iron gallium oxide (FeGaO₂) [P2/c, #13]
functional: ML-r²SCAN+U shifted to the HSE06 gap
direct absorption at 589 nm: 17 per μm

Cd4 H1 Na1 O15 Ti5 [P1̄, #2]
functional: ML-r²SCAN shifted to the HSE06 gap
direct absorption at 589 nm: 0 per μm

Ag1 Ba1 Br1 S1 [R3̄m, #166]
functional: ML-r²SCAN+rVV10 shifted to the HSE06 gap
direct absorption at 589 nm: 0 per μm

Al1 La3 O6 S3 W1 [P6₃/m, #176]
functional: ML-r²SCAN shifted to the HSE06 gap
direct absorption at 589 nm: 0 per μm

rubidium francium tantalum telluride (Rb₂FrTaTe₄) [I4̄2m, #121]
functional: ML-r²SCAN+rVV10 shifted to the HSE06 gap
direct absorption at 589 nm: 2 per μm

lithium palladium tin oxide (Li₄PdSnO₆) [C2, #5]
functional: ML-r²SCAN shifted to the HSE06 gap
direct absorption at 589 nm: 0 per μm

barium potassium bismuth fluoride (BaKBiF₆) [P4₂nm, #102]
functional: ML-r²SCAN shifted to the HSE06 gap + SOC
direct absorption at 589 nm: 0 per μm

calcium chromium oxide (Ca₂CrO₄) [I4/mmm, #139]
functional: ML-r²SCAN+U shifted to the HSE06 gap
direct absorption at 589 nm: 0 per μm

BaSnOTe [Pnma]
functional: ML-r²SCAN+rVV10 shifted to the HSE06 gap
direct absorption at 589 nm: 9 per μm

rubidium cerium tungsten oxide (Rb₂CeW₃O₁₂) [Cmcm, #63]
functional: ML-r²SCAN shifted to the HSE06 gap
direct absorption at 589 nm: 0 per μm

Br2 N1 Re1 [Imm2, #44]
functional: ML-r²SCAN shifted to the HSE06 gap
direct absorption at 589 nm: 17 per μm

mercury molybdenum oxide (HgMoO₄) [P2/c, #13]
functional: ML-r²SCAN+U shifted to the HSE06 gap
direct absorption at 589 nm: 0 per μm

V2(SeO3)F2 [P-1]
functional: ML-r²SCAN shifted to the HSE06 gap
direct absorption at 589 nm: 4 per μm

C14H10Br4O3 [P-1]
functional: ML-r²SCAN+rVV10 shifted to the HSE06 gap
direct absorption at 589 nm: 0 per μm

calcium cobalt ruthenium oxide (Ca₆Co₃RuO₁₂) [R32, #155]
functional: ML-r²SCAN+U shifted to the HSE06 gap
direct absorption at 589 nm: 1 per μm

In3 Na2 Nb1 O10 Ti1 [R3̄m, #166]
functional: ML-r²SCAN shifted to the HSE06 gap
direct absorption at 589 nm: 0 per μm

K3Ag3W2O6F6 [R-3]
functional: ML-r²SCAN shifted to the HSE06 gap
direct absorption at 589 nm: 0 per μm

Lu2 O6 S1 [C2/c, #15]
functional: ML-r²SCAN shifted to the HSE06 gap
direct absorption at 589 nm: 0 per μm

Cr3 Ge1 Mn1 O12 [R3c, #161]
functional: ML-r²SCAN+U shifted to the HSE06 gap
direct absorption at 589 nm: 0 per μm

rubidium thallium bromide (Rb₂TlBr₃) [Immm, #71]
functional: ML-r²SCAN+rVV10 shifted to the HSE06 gap
direct absorption at 589 nm: 0 per μm

lithium terbium selenide (LiTbSe₂) [R3̄m, #166]
functional: ML-r²SCAN shifted to the HSE06 gap
direct absorption at 589 nm: 0 per μm

Ba2 I1 Li1 O6 [Pm, #6]
functional: ML-r²SCAN shifted to the HSE06 gap
direct absorption at 589 nm: 0 per μm

francium calcium hydride (Fr₃Ca₂H₇) [I4/mmm, #139]
functional: ML-r²SCAN shifted to the HSE06 gap
direct absorption at 589 nm: 0 per μm

SrThO3 [R3c]
functional: ML-r²SCAN shifted to the HSE06 gap
direct absorption at 589 nm: 0 per μm

sodium copper selenide (Na₂CuSe) [Cmcm, #63]
functional: ML-r²SCAN shifted to the HSE06 gap
direct absorption at 589 nm: 14 per μm

As2 Lu1 O8 Rb3 [P3̄m1, #164]
functional: ML-r²SCAN shifted to the HSE06 gap
direct absorption at 589 nm: 0 per μm

B1 Mn1 O4 V1 [Pc, #7]
functional: ML-r²SCAN+U shifted to the HSE06 gap
direct absorption at 589 nm: 0 per μm

K3Ta2S11 [P21/c]
functional: ML-r²SCAN+rVV10 shifted to the HSE06 gap
direct absorption at 589 nm: 0 per μm

LuNbO4 [Cmc21]
functional: ML-r²SCAN shifted to the HSE06 gap
direct absorption at 589 nm: 0 per μm

Cs2 F1 H1 O1 [P2₁/m, #11]
functional: ML-r²SCAN+rVV10 shifted to the HSE06 gap
direct absorption at 589 nm: 0 per μm

Rb2MgPd2S6 [C2/m]
functional: ML-r²SCAN shifted to the HSE06 gap
direct absorption at 589 nm: 10 per μm

Cl3 F6 Li1 Np1 Rb3 [Pnma, #62]
functional: ML-r²SCAN+rVV10 shifted to the HSE06 gap
direct absorption at 589 nm: 0 per μm